README: all listed values are machine-learned estimates of what the stated method would give and should not be cited as calculations or measurements. Some random noise has been added.

This section concerns gold at an interstitial site sitting between the Cr (bcc) film and the Si(111) surface (remark: an idealized interface), whose minimum segregation energy (interface minus semiconductor interior, at the most favourable site) in ML-predicted r2SCAN is -2.6 eV.
Based on ML-predicted HSE06, the binding energy (positive if they attract) (between neutral defects) for interstitial H next to interstitial H in Si2N2O (Cmc21) is estimated at 2.6 eV.
Going by ML-predicted HSE06, the incremental binding energy (separate cluster and interstitial minus the combined complex, all neutral) for the defect in diamond cubic Si (Fd-3m) made by adding an extra gold atom between lattice sites to a cluster of two B substituted next to a vacancy should be 5.7 eV.
System: Bi(0001) on YVO4(100) with 1.3e15 boron atoms per square centimetre between them (remark: not checked against measurements); functional: ML-predicted r2SCAN; work of separation after relaxation: 0.12 J/m^2.
The pairing energy for neutral defects (energy released on pairing) obtained with ML-predicted HSE06 for the F(Ge)-Sᵢ complex in zincblende Si₀.₅Ge₀.₅ (compositionally ordered alloy) is about 3.8 eV.
Within ML-predicted r2SCAN, the work of separation (relaxed separated slabs minus the joined interface, per unit area, with the impurity on its preferred side) for W(110) deposited over nitrogen at an areal density of 12.4 nm^-2 on LaAlO3(11-20) (remark: not checked against measurements) comes to 0.66 J/m^2.
Our ML-predicted HSE06 estimate of the association energy (positive means attraction) for neutral defects for Pt on B's site next to Te on As's site in cubic BAs (F-43m) is 0.72 eV.
The value we adopt for the ML-predicted r2SCAN segregation energy per atom (most stable interface position minus a position inside the semiconductor) of substitutional beryllium in the interfacial region of Lu3Si5/Ge(001) (remark: an idealized interface) is -1.4 eV.
Entry for Cu(111) on SnO2(101) with 0.20 ML of sulfur where the two meet (remark: this method failed a lab check: a work of adhesion's change between two substrates): ML-predicted r2SCAN+rVV10 relaxed interfacial work of separation = 1.04 J/m^2.
ML-predicted HSE06 | Mg on In's site next to interstitial Fe in zinc-blende InP (F-43m) | complex binding energy for neutral pair from neutral constituents (positive = bound) | 1.58 eV
In ML-predicted r2SCAN, the segregation energy (negative when the best interface site is more stable than a site inside the semiconductor) associated with the Co_i defect located at the Ge(001)/ZrN boundary (remark: an idealized interface) is about -2.6 eV.
The ML-predicted HSE06 number for the binding energy of the complex (> 0 is attractive) for neutral defects of a Pd–Na defect pair (Pd_Ge–Na_Ge) in α-Ge is about 1.9 eV.
The ML-predicted r2SCAN number for the bulk-to-interface segregation energy of one nitrogen atom in place of a host Si atom at the buried interface of Pt2Ge-covered Si(111) (remark: an idealized interface) is -1.1 eV.
For indium at a site normally held by Si where Ca2N meets Si(111) (remark: an idealized interface), we find the ML-predicted r2SCAN segregation energy (negative when the best interface site is more stable than a site inside the semiconductor) to be -0.5 eV.
According to ML-predicted r2SCAN, the work of adhesion (energy per area to part the interface into relaxed surfaces, leaving the impurity where the energy is lower) for Al-terminated Ta2AlC(0001) covered first with 3.8e14 fluorine atoms per square centimetre and then with Al3Sc(111) (remark: not checked against measurements) equals about 1.32 J/m^2.
Q: What is the ML-predicted r2SCAN segregation energy (dopant energy at the best interface site minus that inside the semiconductor) for TiAl3 (D022) on Si(001) with antimony substituting for Si at the interface (remark: an idealized interface)? A: -0.58 eV.
The ML-predicted HSE06 value of the binding energy E_b (positive = bound) for neutral pair from neutral constituents for boron incorporated on the germanium sublattice next to boron incorporated on the silicon sublattice in zinc-blende SiGe (ordered alloy structure) is -0.46 eV.
